Estimates for ideal, clean interfaces

Crystal, Theory, Remark, Result
film of K(110) on ZnO(11−20), estimated r2SCAN+rVV10, this method failed a lab check: a work of adhesion's change between two substrates, work of interfacial separation per unit area 0.77 J/m²
film of Al(111) on polar orthorhombic hafnia-type ZrO2(210), estimated r2SCAN+rVV10, this method failed a lab check: a work of adhesion's change between two substrates, work of interfacial separation per unit area 1.29 J/m²
P63/mmc AuSn(0001) on P63/mmc LaSeF(10-12), estimated r2SCAN+rVV10, this method failed a lab check: work of separation, interface separation energy 1.07 J/m²
cubic Ir(111)/cubic LuS(100), estimated r2SCAN+rVV10, -, interface separation energy 3.31 J/m²
tetragonal TeO2(100)/rhombohedral ZnCO3(10-14), estimated r2SCAN+rVV10, -, interface separation energy 0.51 J/m²
Pm-3m TiRu(100) on P-43m Cu3TaTe4(100), estimated r2SCAN+rVV10, this method failed a lab check: work of separation, interface separation energy 2.02 J/m²
CuZn(110) on VB(111) (CrB structure), estimated r2SCAN+rVV10, "this method has passed no lab check, and failed one on pairs that react", work of interfacial separation per unit area 3.41 J/m²
hexagonal Zr2InN(10-10)/tetragonal Ba2HfS4(001), estimated r2SCAN+rVV10, this method failed a lab check: work of separation, interface separation energy 0.96 J/m²
hexagonal ScB2(10-11)/monoclinic CuAl(11-2), estimated r2SCAN+rVV10, -, interface separation energy 2.97 J/m²
Fd-3m SrPd2(111) on R-3c GaF3(0001), estimated r2SCAN+rVV10, this method failed a lab check: work of separation, interface separation energy 1.66 J/m²
tetragonal Mg2NF(100)/tetragonal PbTiO3(100), estimated r2SCAN+rVV10, -, interface separation energy 1.69 J/m²
tetragonal La2O2Te(101)/trigonal La2O3(0001), estimated r2SCAN+rVV10, -, interface separation energy 0.74 J/m²
film of Pt(001) on TaN-terminated ε-TaN-type TaN(0001), estimated r2SCAN+rVV10, "this method has passed no lab check, and failed one on pairs that react", work of interfacial separation per unit area 2.69 J/m²
C2/m TiO(20-1) on Fddd Sc2S3(001), estimated r2SCAN+rVV10, this method failed a lab check: work of separation, interface separation energy 1.17 J/m²
trigonal CaZn2P2(0001)/hexagonal MgMoN2(10-10), estimated r2SCAN+rVV10, -, interface separation energy 1.27 J/m²
P63/mmc Ti2GaC(0001) on Pnma YAlO3(110), estimated r2SCAN+rVV10, this method failed a lab check: work of separation, interface separation energy 2.52 J/m²
Pm-3m RuAl(110) on P21/c Bi2O3(010), estimated r2SCAN+rVV10, this method failed a lab check: work of separation, interface separation energy 0.97 J/m²
tetragonal MoO2(100)/tetragonal Pd4S(100), estimated r2SCAN+rVV10, -, interface separation energy 1.46 J/m²
cubic ScSb(100)/cubic ScAl3(111), estimated r2SCAN+rVV10, -, interface separation energy 1.49 J/m²
cubic Pb(100)/tetragonal HfO2(001), estimated r2SCAN+rVV10, this method failed a lab check: work of separation, interface separation energy 0.48 J/m²
film of Al(111) on rutile-type GeO2(101), estimated r2SCAN+rVV10, this method failed a lab check: a work of adhesion's change between two substrates, work of interfacial separation per unit area 2.35 J/m²
hexagonal TaSi2(10-10)/hexagonal ZrB2(0001), estimated r2SCAN+rVV10, -, interface separation energy 4.3 J/m²
Im-3m V(110) on P42/nmc ZrO2(001), estimated r2SCAN+rVV10, this method failed a lab check: work of separation, interface separation energy 2.99 J/m²
hexagonal Ta4AlC3(0001)/cubic ZrB12(111), estimated r2SCAN+rVV10, -, interface separation energy 7.77 J/m²
orthorhombic TcP3(100)/orthorhombic LiC(101), estimated r2SCAN+rVV10, -, interface separation energy 0.32 J/m²
trigonal SrZn2P2(0001)/cubic CsF(100), estimated r2SCAN+rVV10, -, interface separation energy 0.39 J/m²
R-3m PdCoO2(0001) on P6222 NbGe2(10-10), estimated r2SCAN+rVV10, -, interface separation energy 4.27 J/m²
hexagonal NbN(10-11)/hexagonal Ta2AlC(0001), estimated r2SCAN+rVV10, -, interface separation energy 4.62 J/m²
hexagonal Ru(10-10)/cubic YZn(111), estimated r2SCAN+rVV10, -, interface separation energy 3.82 J/m²
I-42d SiO2(001) on Pnma P2O5(100), estimated r2SCAN+rVV10, -, interface separation energy 0.76 J/m²
P-6m2 MoP(10-11) on P4/mbm Ta3B2(110), estimated r2SCAN+rVV10, -, interface separation energy 5.16 J/m²
P3112 V6C5(0001) on P42/mnm TaO2(100), estimated r2SCAN+rVV10, -, interface separation energy 3.72 J/m²